crystal & functional & remark & result \\
\hline
GaAs0.5625Sb0.4375/ZnSe0.5Te0.5 on In0.5625Al0.4375As(001) & ML-HSE06+SOC & this method failed a lab check & VBO (GaAs$_{0.5625}$Sb$_{0.4375}$ − ZnSe$_{0.5}$Te$_{0.5}$) 0.77 eV \\
In$_{0.1875}$Al$_{0.125}$Ga$_{0.6875}$As/Zn$_{0.8125}$Mg$_{0.1875}$S$_{0.75}$Te$_{0.25}$ interface grown on GaAs(110) & ML-HSE06+SOC & this method failed a lab check & VBO (In$_{0.1875}$Al$_{0.125}$Ga$_{0.6875}$As − Zn$_{0.8125}$Mg$_{0.1875}$S$_{0.75}$Te$_{0.25}$) 0.92 eV \\